Machine-learning estimates for real and hypothetical materials:

Compound; Space group; Functional; Result
Sc3IrS; Cmcm; ML-DFT (r2SCAN); light transmittance τv of a 10 nm layer 40.6 %
SrCa₃Ir; C2/m, monoclinic; ML-DFT (r2SCAN); minimum principal-axis bare plasma energy ħω_p,min 2.32 eV
Sr2Sc4InGa3; P-4m2; ML-DFT (r2SCAN); T_Debye 287 K
Zr₁₃Al₂; R3m, rhombohedral; ML-DFT (r2SCAN); lowest Drude plasma frequency 1.66 eV
Mn₄Zn₇CoO₁₆; P2/m, monoclinic; ML-DFT (r2SCAN); largest site-resolved magnetic moment 2.79 Bohr magnetons
CaAu(BF₄)F₆; P3, trigonal; ML-r²SCAN+rVV10; crystal density 4.05 g/cm³
Cs₂WO₄; Pnma, orthorhombic; ML-r²SCAN shifted to the HSE06 gap; energy at which direct absorption first reaches 10 per micrometre 7.10 eV
Ti₂LiNiRh₂Al₂; P-4m2, tetragonal; ML-DFT (r2SCAN); absorption cross section per unit volume of a small sphere in water from 700 to 1350 nm 5.09 μm²/μm³
CaLaMg₂Au₄; P4/mmm, tetragonal; ML-DFT (r2SCAN); ε″ (interband, 1.25 eV) 17.7
KNaHfF₆; P-31c, trigonal; ML-DFT (r2SCAN); energy separation between the two highest valence bands 0.000 eV
Co₃Al₂B₂; P2/m, monoclinic; ML-DFT (r2SCAN); magnetization 0.098 T
ZnRh₂O₄; P31c, trigonal; ML-DFT (r2SCAN); estimated slope of Eg versus the natural logarithm of volume -1.51 eV
Cs₂Ce₂US₆; P4/mbm, tetragonal; ML-r²SCAN+rVV10 shifted to the HSE06 gap; zero-frequency electronic birefringence Δn(0) 0.139
Zn3Ru; P4/mmm; ML-DFT (r2SCAN); elastic stiffness C44 92.4 GPa
Lu₂CoGe₂; C2/m, monoclinic; ML-DFT (r2SCAN); density of states at the Fermi energy 0.433 per eV per atom
K₇PbRh₂B₁₅O₃₀; R32, rhombohedral; ML-r²SCAN shifted to the HSE06 gap with spin–orbit coupling; estimated excess of the optical onset over the energy gap 0.194 eV